Surrogate-model predictions for materials that may not exist.

Calculations on Ti3AlC(110) on top of SnO2(100), fit 2 with ML-r2SCAN+rVV10 yield an interface dipole of -2.38 eV. With ML-r2SCAN+rVV10, we obtain for Sr2B2O5(101) on top of CuInSe2(110) an interface dipole of -2.31 eV. With ML-r2SCAN+rVV10, we obtain for ScPdSb(100) on top of SrCaSi(001) an interface dipole of 1.52 eV. With ML-r2SCAN+rVV10, we obtain for MnO(100) on top of Ag2GeO3(010) an interface dipole of -1.72 eV.